Estimates, from a fitted model

For each compound: ML-estimated Debye temperature [K]; ML-estimated room-temperature thermal conductivity [W/(m K)]; ML-estimated mean atomic volume [Å³]
ZrGa$_{0.04}$B$_{1.96}$ is 911 100 10.3
Sc$_2$N is 557 25 15.7
Ba$_{0.92}$Ni$_4$Sb$_{7.06}$Sn$_{4.94}$ (Im-3) is 267 15 23
YV6Ge6 is 520 5.1 15.3
SbSe is 191 1.0 27
Mn$_6$VGe$_2$Pt$_3$ is 303 5.8 14.3
TaSeO$_4$ is 303 2.8 14.2
CaAgSe is 246 1.1 23
Nb$_5$Ga$_4$Si$_4$ is 468 13 15.5
SrCu$_2$P$_2$ is 337 17 17.1
YbTlAg4 is 176 28 20
CaGeN$_2$ (Pna2$_1$) is 514 12 13.4
Zr$_{0.9}$Sn$_{0.1}$Se$_3$ is 214 2.1 24
Au$_{0.07}$Pd$_{0.93}$Te$_2$ is 206 17 24
CoNb$_{3.9}$V$_{0.1}$Si is 428 10 15.9
RhSiSb is 375 13 18.0